Learned estimates of DFT results for real and hypothetical materials (not simulated directly).

Sm6Be3Zn2Sn4O22 in P-1 by ML-r2SCAN, quasi-harmonic to first order → r²SCAN orientation-averaged coefficient of linear thermal expansion at 300 K 7.7 ppm/°C
YTaN2 in P63/mmc by ML-r2SCAN, quasi-harmonic to first order → r²SCAN orientation-averaged coefficient of linear thermal expansion at 300 K 5.4 ppm/°C
Ti6Al16SiIr7Pd8 in Pm by ML-r2SCAN, quasi-harmonic to first order → r²SCAN orientation-averaged coefficient of linear thermal expansion at 300 K 8.4 ppm/°C
Mg6Pt16Al7 in Fm-3m by ML-r2SCAN, quasi-harmonic to first order → r²SCAN orientation-averaged coefficient of linear thermal expansion at 300 K 10.1 ppm/°C
La6Se3S4O2 in Pc by ML-r2SCAN meta-GGA → direction-averaged coefficient of linear thermal expansion (CLTE) at 300 K 11.3 ppm/°C
radium platinum oxide (Ra4PtO6) in R-3c by ML-r2SCAN meta-GGA → direction-averaged coefficient of linear thermal expansion (CLTE) at 300 K 13.0 ppm/°C
CdMnSi2O6 in C2/c by ML-r2SCAN+U → direction-averaged coefficient of linear thermal expansion (CLTE) at 300 K 8.4 ppm/°C
PrSnBi in Cmcm by ML-r2SCAN+rVV10, quasi-harmonic to first order → r²SCAN orientation-averaged coefficient of linear thermal expansion at 300 K 12.9 ppm/°C
barium zirconium oxide (Ba2ZrO4) in I4/mmm by ML-r2SCAN, quasi-harmonic to first order → r²SCAN orientation-averaged coefficient of linear thermal expansion at 300 K 9.8 ppm/°C
sodium lithium plutonium oxide (Na3Li2PuO6) in P-4 by ML-r2SCAN meta-GGA → direction-averaged coefficient of linear thermal expansion (CLTE) at 300 K 25.5 ppm/°C
EuCrO4(OH) in P21/c by ML-r2SCAN, quasi-harmonic to first order → r²SCAN orientation-averaged coefficient of linear thermal expansion at 300 K 9.7 ppm/°C
uranium aluminum boride (U3AlB8) in P6/mmm by ML-r2SCAN, quasi-harmonic to first order → r²SCAN orientation-averaged coefficient of linear thermal expansion at 300 K 6.9 ppm/°C
GeRu in F-43m by ML-r2SCAN, quasi-harmonic to first order → r²SCAN orientation-averaged coefficient of linear thermal expansion at 300 K 6.0 ppm/°C
Ag8BiAs7 in F-43m by ML-r2SCAN meta-GGA → direction-averaged coefficient of linear thermal expansion (CLTE) at 300 K 14.9 ppm/°C
manganese arsenide (MnAs) in Fm-3m by ML-r2SCAN meta-GGA → direction-averaged coefficient of linear thermal expansion (CLTE) at 300 K 15.4 ppm/°C
scandium niobium oxide (ScNbO3) in Cmc2_1 by ML-r2SCAN, quasi-harmonic to first order → r²SCAN orientation-averaged coefficient of linear thermal expansion at 300 K 4.7 ppm/°C